Task: estimate the ML-r2SCAN+U+rVV10 and HSE06 result for LiFeH4P4O14 (P-1).
Answer: highest polar longitudinal optical phonon frequency 3187 cm^-1

Task: estimate the ML-r2SCAN+rVV10 and r2SCAN result for Rb6NbVSe8 (P-1).
Answer: highest polar longitudinal optical phonon frequency 377 cm^-1

Q: What does ML-r2SCAN+rVV10 and r2SCAN give for InSbO4 (Immm)?
A: The highest polar longitudinal optical phonon frequency is 777 cm^-1.

Q: What does ML-PBEsol+U give for CoTlMn₂O₇ (P6₃, #173)?
A: The highest polar longitudinal optical phonon frequency is 693 cm^-1.

Q: What does ML-r2SCAN and r2SCAN+rVV10 give for V₂Nb₂Li₉Na₃Se₁₆ (P-4m2, #115)?
A: The highest polar longitudinal optical phonon frequency is 432 cm^-1.

Task: estimate the ML-r2SCAN+rVV10 and r2SCAN result for SmScSeS2 (Pna21).
Answer: highest polar longitudinal optical phonon frequency 370 cm^-1

Q: What does ML-DFT-r2SCAN give for CsMg₂BO₃Br₂ (R32, #155)?
A: The highest polar longitudinal optical phonon frequency is 1303 cm^-1.

Task: estimate the ML-r2SCAN+rVV10 and r2SCAN result for Sc₂MgO₄ (C2/m, #12).
Answer: highest polar longitudinal optical phonon frequency 774 cm^-1